Neural-network predictions for real and hypothetical materials

GaSi3C3N in R32
functional: ML-r2SCAN meta-GGA
electronic part of the relative permittivity (εel): 6.55

ScV2O6 in Cm
functional: ML-HSE06 hybrid DFT
electronic part of the relative permittivity (εel): 4.65

RbNaPbO2 in C2
functional: ML-r²SCAN and HSE06
electronic part of the relative permittivity (εel): 3.57

Ca2VO(PO4)2 in C2/c
functional: ML-r²SCAN+U and HSE06
electronic part of the relative permittivity (εel): 3.08

Ag2CdSiSe4 in Pna2_1
functional: ML-r2SCAN meta-GGA
high-frequency dielectric constant ε∞ (r2SCAN): 6.83

Sc2Pt2O7 in Fd-3m
functional: ML-PBE0
electronic part of the relative permittivity (εel): 5.89

AlSiAs in Pmn2_1
functional: ML-r2SCAN meta-GGA
high-frequency dielectric constant ε∞ (r2SCAN): 9.7

TlCdHfF7 in Cmcm
functional: ML-HSE06 hybrid DFT
electronic part of the relative permittivity (εel): 2.54

Ca4Ag3BrF19 in P3
functional: ML-r²SCAN and HSE06
electronic part of the relative permittivity (εel): 3.17

K2La2IrO7 in R-3c
functional: ML-r2SCAN meta-GGA
high-frequency dielectric constant ε∞ (r2SCAN): 5.02

Na2Cr2TiSe6 in C2/m
functional: ML-r²SCAN and r²SCAN+rVV10
electronic part of the relative permittivity (εel): 9.6

Se2S in C2
functional: ML-r2SCAN meta-GGA
electronic part of the relative permittivity (εel): 7.52

FrAl3O5 in P2_12_12_1
functional: ML-HSE06 hybrid DFT
electronic part of the relative permittivity (εel): 2.66

Sr3NiO4 in Pmmn
functional: ML-r²SCAN+U and HSE06
electronic part of the relative permittivity (εel): 3.75

EuBi2O4Br in P4/mmm
functional: ML-r²SCAN and HSE06
electronic part of the relative permittivity (εel): 5.17

NiU3O10 in P-1
functional: ML-r²SCAN+U and HSE06
electronic part of the relative permittivity (εel): 4.58

C4H7ONICl in P-1
functional: ML-r2SCAN meta-GGA
electronic part of the relative permittivity (εel): 3.07

KV3O8 (potassium trivanadate) in P2
functional: ML-r2SCAN meta-GGA
high-frequency dielectric constant ε∞ (r2SCAN): 4.06

GeMo2F10 in P21
functional: ML-HSE06 hybrid DFT
electronic part of the relative permittivity (εel): 2.44

CsLaMgSe3 in Cmcm
functional: ML-r2SCAN meta-GGA
high-frequency dielectric constant ε∞ (r2SCAN): 4.42

Na3Nb9Ag2O25 in P2_12_12_1
functional: ML-r2SCAN meta-GGA
electronic part of the relative permittivity (εel): 5.28

TiW2O8 in P2/c
functional: ML-r2SCAN meta-GGA
electronic part of the relative permittivity (εel): 5.38

Ag2VO(P2O7) in P2_1/c
functional: ML-HSE06 hybrid DFT
electronic part of the relative permittivity (εel): 3.28

AgAuTeS3 in P2_1/m
functional: ML-HSE06 hybrid DFT
electronic part of the relative permittivity (εel): 10.1

NiTeO4 in I4_1md
functional: ML-r²SCAN+U and HSE06
electronic part of the relative permittivity (εel): 4.35

Na4ZnGe2Se6 in C2
functional: ML-HSE06 hybrid DFT
electronic part of the relative permittivity (εel): 5.09

LaYAsPO8 in P-1
functional: ML-HSE06 hybrid DFT
electronic part of the relative permittivity (εel): 3.19

ZnTeO4 in F-43m
functional: ML-r²SCAN and HSE06
electronic part of the relative permittivity (εel): 2.26

MgSnGeO5 in C2/c
functional: ML-r2SCAN meta-GGA
high-frequency dielectric constant ε∞ (r2SCAN): 3.37

Tl2TeS4 in C2/m
functional: ML-r2SCAN meta-GGA
high-frequency dielectric constant ε∞ (r2SCAN): 10.2

Li6Lu3Al5O18 in P312
functional: ML-r2SCAN meta-GGA
electronic part of the relative permittivity (εel): 3.14

MgZnCd2S4 in I-42m
functional: ML-r²SCAN and r²SCAN+rVV10
electronic part of the relative permittivity (εel): 4.96